Calculated results with some random noise added

## 4H-SiC (P6_3mc, hexagonal), Si vacancy neighboring a Si vacancy (V_Si–V_Si)
approximate DFT-HSE06 results
remark: v_Si–v_Si(0) can rearrange into a lower defect; v_Si can rearrange into a lower defect
complex binding energy (positive if bound) for p-type limit, E_F = E_v: 0.37 eV

## beta-Ga2O3 (C2/m, monoclinic), O self-interstitial neighboring O-site F (O_i–F_O)
approximate DFT-HSE06 results
remark: F_O–O_i(-1) has rearranged away from the named sites
complex binding energy (positive if bound) for E_F = E_v + E_g/2: 0.57 eV

## m-HfO2, Hf-site Ti neighboring O-site C (Ti_Hf–C_O)
approximate DFT-HSE06 results
remark: C_O–Ti_Hf(+6) may not be converged
(4+/6+) transition level above the valence band: 2.15 eV